{"formula": "BiAgRaSe₃", "sg": "P2₁/m", "xc": "ML-r2SCAN+rVV10", "Debye temperature from the mean phonon frequency [K]": 182}
{"formula": "LiTl₂NaCl₄", "sg": "P2/m", "xc": "ML-r2SCAN+rVV10 shifted to the HSE06 gap", "direct-transition absorption onset at α = 1 × 10⁴ cm⁻¹ [eV]": 4.1}